Machine-learning estimates, not calculations

| compound | functional | remark | work of separation [J/m²] |
|---|---|---|---|
| P63mc InN(0001)B on R-3m BaNiF6(11-20) | estimated r2SCAN+rVV10 | - | 1.7 |
| cubic NdCd(111) on a tetragonal FePt(101) substrate | estimated r2SCAN+rVV10 | - | 3.2 |
| W(110) coating on FeB-type HfSi(210) | estimated r2SCAN+rVV10 | this method has passed no lab check, and failed one on pairs that react | 4.3 |
| hexagonal WC(10-10) on a cubic CoGa(111) substrate | estimated r2SCAN+rVV10 | - | 4.8 |